Estimates, from a fitted model

# ML-estimated volume per atom [Å³]; ML-estimated melting point [kelvin]; ML-estimated enthalpy of formation from the elements [eV/atom]
Y0.16Sc1.84CdSe4 is 25.2 1600 -1.57
PrAsSe is 24.2 1900 -1.64
K5Al2P6 is 27.4 1000 -0.65
Sm9TaBi2O19 is 15.08 2100 -3.27
HgH12C1.98Si0.02Br4N6 is 13.28 420 -0.23
Y0.3La0.7Bi2IO4 is 19.00 1400 -2.02
BH6CAg3NF5 is 11.27 480 -1.11
CBr is 21.3 570 0.10
Ti12ZnN2O7 is 11.20 2200 -2.22
InBeRhO4 is 10.55 1900 -1.89
TiPb is 21.4 1400 -0.19
RbZn3In1.9Au0.1 is 24.1 750 -0.15
VH4Ir4O6F is 10.69 1100 -0.97
Mo2H6Cl4O3 is 14.76 490 -1.02
MoP12Os2 is 15.13 1600 -0.44
NdCuB5O10 is 9.74 1500 -2.71
FeCoHBrO6 is 12.24 890 -0.92
ZrGe6Pt6 is 16.11 1300 -0.55
Ce6Zn7 is 25.0 1000 -0.32
LiIn6Cu7 is 16.71 920 -0.10
AlCoC2Br3F5 is 20.9 530 -1.65
Na3BiP2 is 24.9 820 -0.39
H4PbSn2SO3F is 14.44 680 -1.08
Dy6Mn7O22 is 11.14 2100 -2.90
Cs2KHfF6 is 20.2 1200 -3.43
NaScC8O8 is 12.66 850 -1.20
Na5Si2AgO7 is 13.27 1200 -2.32
Mn3CeNi2 is 15.81 1300 -0.26
orthorhombic LuMn2Co10 (Cmcm) is 12.67 1600 -0.12
V3S3Br is 17.85 1600 -1.15
Mo5P1.2B1.8 is 12.46 2300 -0.43
cubic Zr4Mg2O (Fd-3m) is 19.18 1600 -0.89